Estimates, from a fitted model

# ML-estimated band gap [eV]; ML-estimated thermal conductivity [W/mK]
GaAs0.12P0.88 = 2.13, 27.5
Gd$_{0.2}$Pr$_{1.8}$O$_3$ = 4.44, 2.13
Sr$_2$PHO$_5$ = 6.79, 1.73
In$_2$ZnHg$_4$Te$_8$ = 0.74, 0.72
Sr$_{0.95}$Ca$_{0.05}$CuSeF = 2.78, 1.45
CaLa2O10Sn3 = 4.27, 2.39
WSe$_{1.75}$S$_{0.25}$ = 1.68, 22.0
CsP$_{0.9}$As$_{0.1}$H$_2$O$_4$ = 6.45, 1.01
Nb$_{0.65}$Sr$_{0.35}$S$_2$ = 1.40, 1.96
AuAsSe4 = 1.19, 1.46
GdCa$_{0.74}$Cd$_{3.26}$Al$_3$O$_{10}$ = 3.98, 2.32
Ca0.05Cd0.95S = 2.53, 5.7
Rb$_{0.01}$Cs$_{0.99}$Cl = 8.14, 0.86
Ba$_3$PSb (P6$_3$/mmc) = 1.01, 0.85
Ni$_{0.25}$Cd$_{0.75}$I$_2$ = 2.48, 0.85
Ag$_2$CrPrSO$_7$ = 2.55, 1.06